Learned estimates of DFT results for known or invented materials (not first-principles results):

When MgY3C in Pm-3m is calculated with ML-r2SCAN, the electrical resistivity at 300 K is 106 micro-ohm cm.
We ran ML-r²SCAN and HSE06 on solongoite Ca2B3O8H4Cl and found that its high-frequency relative permittivity is 2.62.
We ran ML-r²SCAN+rVV10 on Cs2Se3(110) with a GeSe(001) overlayer (remark: this method failed a lab check) and found that its ideal work of separation (W_sep) is 0.29 J/m2.
We ran ML-r2SCAN on Ru in the Ti matrix (T = 500 K) and found that its grain boundary segregation free energy is -0.54 eV.
We ran ML-HSE06 with spin-orbit coupling on Sb6As2Se9S3 in Pmc21 and found that its predicted band gap E_g is 0.99 eV.
When Hf3LaN4 in R-3m is calculated with ML-r2SCAN, the predicted band gap E_g is 0.00 eV.
When MgPd(110)/SrZnF4(101) is calculated with ML-r²SCAN+rVV10 with HSE06 band edges (remark: this method failed a lab check), the n-type Schottky barrier is 1.43 eV.
When Ag5VUSc3 in Pma2 is calculated with ML-r2SCAN, the Drude plasma energy ħΩ_p is 2.54 eV.
When 1L MoSe2 contacted by Hf(10-10) is calculated with ML-r²SCAN+rVV10, the unrelaxed work of separation W_sep is 2.33 J/m2.
We ran ML-r2SCAN on Cu2Rh2K in I4/mmm and found that its electrical resistivity at 300 K is 21.7 micro-ohm cm.
We ran ML-r²SCAN+rVV10 with HSE06 band edges on Na(110) on AlF3(10−10) (rhombohedral trifluoride structure) and found that its n-type Schottky barrier is 1.83 eV.
We ran ML-HSE06 with spin–orbit coupling on the CdTe/Cd0.4375Mg0.5625Te interface grown on Zn0.5625Cd0.4375Te(001) (remark: this method failed a lab check) and found that its E_v(CdTe) - E_v(Cd0.4375Mg0.5625Te) is 0.42 eV.
When the (101) surface of Co2SnGe3 in C2221 is calculated with ML-r2SCAN, the specific surface energy is 1.02 J/m2.
When a-As51Ge6Si7Se36 is calculated with ML-r²SCAN+D3 (remark: a learned potential made the glass), the ΔE_form is -0.04 eV per atom.
When amorphous Si53H36N11 at 2.027 g/cm³ is calculated with ML-r2SCAN (remark: a learned potential made the glass), the static dielectric constant ε_0 is 10.1.
When the In0.625Al0.25Ga0.125As/Al0.125Ga0.875As0.5625Sb0.4375 interface grown on InP(001) is calculated with ML-HSE06 with spin–orbit coupling (remark: this method failed a lab check), the E_v(In0.625Al0.25Ga0.125As) - E_v(Al0.125Ga0.875As0.5625Sb0.4375) is -0.42 eV.